crystal; symmetry; case; functional; remark; result
K (110) on YF3 (001); -; -; ML-r2SCAN+rVV10 with HSE06 band edges; -; electron injection barrier 2.3 eV
BaSi6/InAlP2 (001) stack; -; -; ML-r²SCAN; -; interfacial energy -0.7 J/m2
non-crystalline InAlGeTe (atomic ratio In:Al:Ge:Te = 51:22:9:18); -; -; ML-r2SCAN+rVV10; a learned potential made the glass; material density 5.7 g cm⁻³
rhombohedral Ti12Er3CO3; R3; -; ML-r²SCAN; -; incompressibility 125 GPa
a-FeMoP (atomic ratio Fe:Mo:P = 79:10:11); -; -; ML-r²SCAN; "a learned potential made the glass; the modulus is about 15% above a fully relaxed glass's"; modulus of elasticity 148 GPa
bilayer NbNi2Te2; -; -; ML-r2SCAN+rVV10; this method failed a lab check; interlayer separation energy 0.38 J/m2
orthorhombic Cu3Na2; Immm; -; ML-r²SCAN; -; rigidity modulus 22 GPa
rhombohedral AcSn2KTe4; R32; -; ML-r2SCAN+rVV10; -; m_e* 0.4 m_0
monoclinic Co2MnS4O16; P21/c; -; ML-r2SCAN+U and HSE06; -; high-frequency dielectric constant 3.0
orthorhombic Ni3Ba2; Cmce; -; ML-r²SCAN; -; Drude plasma energy ħΩ_p 2.2 eV
monoclinic Al3In2N5; P21; -; ML-r²SCAN; -; formation energy from the elements -1.0 eV per atom
non-crystalline NbScO (atomic ratio Nb:Sc:O = 53:41:6, density 2.454 g/cm³); -; -; ML-r2SCAN+rVV10; a learned potential made the glass; E_form -0.1 eV per atom
MoSe2 (0001)/CdAs2O6 (10-10) interface; -; -; ML-r2SCAN+rVV10 with HSE06 band edges; -; ΔE_v (MoSe2 relative to CdAs2O6) 4.2 eV
film of HfSiS (001) on trigonal Pr2O3 (0001); -; -; ML-r2SCAN+rVV10 with HSE06 band edges; "this method failed a lab check; 4f levels left out"; electron injection barrier 2.9 eV
NiSc2O4; Cc; -; ML-r²SCAN; -; electronic dielectric permittivity ε_el (r2SCAN meta-GGA) 4.7
interface between amorphous B2Si2O7 and InAlAs2; -; -; ML-r2SCAN with hybrid band edges; "a learned potential made the glass; this method failed a lab check"; ΔE_c (B2Si2O7 relative to InAlAs2) 3.8 eV
In0.3125Ga0.6875As0.3125Sb0.6875/In0.25Al0.75As0.25Sb0.75 on InAs(001); -; -; ML-HSE06+SOC; this method failed a lab check; ΔE_v (In0.3125Ga0.6875As0.3125Sb0.6875 relative to In0.25Al0.75As0.25Sb0.75) 0.3 eV
rhombohedral Ga4PdRh5; R-3m; -; ML-r²SCAN; -; predicted band gap 0.0 eV
monoclinic Zn3Hg2O5; P21; Hg and Zn on each other's sites, charge: 0; ML-r²SCAN; -; swap energy ΔE_swap for two nearby atoms 0.8 eV
Tm2Ge2O7; C2/m; -; ML-r2SCAN and HSE06; -; static dielectric constant 10
monoclinic Ti3GeO8; P2/m; -; ML-HSE; without LO-TO splitting; highest optical phonon frequency at Γ 838 cm-1
orthorhombic Al2Ba3Si3; Cmcm; -; ML-GGA-PBEsol; -; rigidity modulus 23 GPa
hexagonal AlMgY; P-62m; -; ML-r²SCAN; without LO-TO splitting; highest optical phonon frequency at Γ 315 cm-1
non-crystalline P–Ta–O (24 at.% P, 4.6 at.% Ta and 71.4 at.% O); -; -; ML-r2SCAN+rVV10; a learned potential made the glass; material density 3.3 g cm⁻³